Cu2Pt13Ni3 (No. 65); ML-r²SCAN; elastic constant C33 336 GPa
V3Tm2Si4 (No. 14); ML-r²SCAN; elastic constant C33 273 GPa
PtAg2In14Sr3 (No. 164); ML-r²SCAN; elastic constant C33 72 GPa
MnCaGe (No. 129); ML-r²SCAN; elastic constant C33 98 GPa
RhRuCaP2 (No. 119); ML-r²SCAN; elastic constant C33 149 GPa
N10H12Cl2NaO6 (No. 15); ML-r2SCAN+rVV10; elastic constant C33 38 GPa
Al2AuZr2 (No. 150); ML-r²SCAN; elastic constant C33 205 GPa
SnNi16GaAs4 (No. 156); ML-r²SCAN; elastic constant C33 286 GPa
PdC10Br2H10Cl6 (No. 2); ML-r2SCAN+rVV10; elastic constant C33 23 GPa
Ta2IrRhLa (No. 129); ML-r²SCAN; elastic constant C33 205 GPa
InCs3I4 (No. 9); ML-r2SCAN+rVV10; elastic constant C33 14 GPa
CsK2Er(PO4)2 (P-3m1); ML-r²SCAN; elastic constant C33 99 GPa
FeMg4Pt4 (I4/mmm); ML-r²SCAN; elastic constant C33 171 GPa
Ta5Al3 (C2/m); ML-r²SCAN; elastic constant C33 309 GPa
Ba2Ni2Zn (Immm); ML-r²SCAN; elastic constant C33 46 GPa
RbLiNi2O3 (P42/mnm); ML-r²SCAN; elastic constant C33 116 GPa